Compound	Symmetry	System	Theory	Workfunction [eV]
ScCoN2	P4/nmm	(001) surface	ML-r²SCAN	3.67
Mn₃In₄	Cmmm, no. 65	(171)-oriented surface	ML-r2SCAN+rVV10	4.23